ML estimates for known or invented materials (not calculations)

Within ML-DFT-r2SCAN, trigonal Mg20V2Ga3Pd5 (space group P-3) is found to have a resistivity × MFP along the best axis of 23.7 ×10⁻¹⁶ Ω m².